Predictions of a model fitted to DFT (not simulated directly)

Calculations on the CoAl(110)/CaF₂(110) interface with ML-r²SCAN+rVV10 with HSE06 band edges yield an electron barrier of 3.82 eV.
With ML-DFT-r2SCAN, we obtain for Zr solute in Ru at 550 K a free energy of segregation to grain boundaries of -0.65 eV.
Calculations on the (101) facet of Al₄ZrO₈ [C2/m, No. 12] with an ML model of the study of adsorption in HSE06+D4 (starting from r²SCAN's structures) yield an adsorption energy of NH3 by HSE06+D4 of -1.67 eV.
Calculations on double-layer PbSb₂S₄ with ML-r²SCAN+rVV10 (remark: this method failed a lab check) yield a work of separation of 0.290 J/m².
Calculations on Li on Zn's site in ZnAl10O16 [R3m] (in the growth that favours it most) with ML-r²SCAN with HSE06 band edges (remark: further charges may be stable) yield a formation energy with Fermi level in mid gap of -0.07 eV.
Calculations on GaAs0.9375P0.0625/Al0.5625Ga0.4375As on AlAs0.5625P0.4375(001) with ML-HSE06 + spin-orbit coupling (remark: this method failed a lab check) yield an electron barrier from the first layer into the second of 0.09 eV.
Calculations on ZnAuAs [P4/nmm, No. 129] with ML-r²SCAN+rVV10 yield an energy of formation of -0.01 eV per atom.
With ML-DFT-r2SCAN, we obtain for the (100) facet of Cu₃P₁₁ [Cm, No. 8] a surface energy of 0.60 J/m².
With ML-r²SCAN+rVV10, we obtain for amorphous In₁₀.₁Sn₈.₄W₈Ga₇O₆₆.₅ (remark: a learned potential made the glass) a formation energy of -1.95 eV/atom.
With ML-RPBE, we obtain for the (20-1) surface of AsSe2 [C2/m] an adsorption energy of H by RPBE of 0.62 eV.
With ML-r²SCAN+rVV10, we obtain for amorphous GaAsTeSe (atomic ratio Ga:As:Te:Se = 62:11:19:8) (remark: a learned potential made the glass) a Young's modulus of 56 GPa.
With ML-DD-RSH-CAM, we obtain for Te on F's site in Bi4TeAs3F25 [C2/c] (remark: further charges may be stable) a transition level above valence band (+1/0) of 3.74 eV.
With ML-DFT-r2SCAN, we obtain for the (001) facet of V₆CoSi [P-42₁m, No. 113] a work function of 4.17 eV.
With ML-DFT-r2SCAN, we obtain for the (122) facet of Sc₃Ti₃Nb₂Al₂V₂N₆ [Amm2, No. 38] a work function of 3.53 eV.
With ML-DFT-HSE06, we obtain for Cu₂MoO₅ [C2/c, No. 15] an electronic permittivity of 4.51.
Calculations on the SrZr₀.₅Sn₀.₅O₃–KNbO₃ heterointerface, pseudomorphic on SrSnO₃(001) with an ML model of a dielectric-dependent hybrid + spin-orbit coupling (remark: this method failed a lab check) yield an electron barrier from the first layer into the second of -3.20 eV.
With ML-r²SCAN+rVV10 with HSE06 band edges, we obtain for the cubic CdS(110)/tetragonal TeO₂(110) heterojunction a valence offset (film less substrate) of 0.45 eV.
With ML-HSE06 + spin-orbit coupling, we obtain for the In₀.₂₅Al₀.₁₂₅Ga₀.₆₂₅As–In₀.₄₃₇₅Al₀.₁₈₇₅Ga₀.₃₇₅P heterointerface, pseudomorphic on InAs(001) (remark: this method failed a lab check) an electron barrier from the first layer into the second of 0.43 eV.
Calculations on amorphous Y16H44N36C4 at 2.342 g/cm³ with ML-DFT-r2SCAN (remark: a learned potential made the glass) yield a static dielectric constant of 11.4.
Calculations on RhGe on InP(110) with ML-DFT-r2SCAN yield an interface energy of 0.79 J/m².
Calculations on the (121) facet of YVO₄ [P2/c, No. 13] with ML-DFT-r2SCAN yield a surface energy of 0.83 J/m².
With ML-DFT-r2SCAN, we obtain for Ce4Ni3RuSi4 [P-4m2] a bulk modulus of 77 GPa.
With ML-DFT-r2SCAN, we obtain for Cd₂GeN₂ [P4, No. 75] an energy of formation of 0.09 eV per atom.
Calculations on BiNiTeO6 [P-31c] with ML-DFT-r2SCAN yield a bulk modulus of 142 GPa.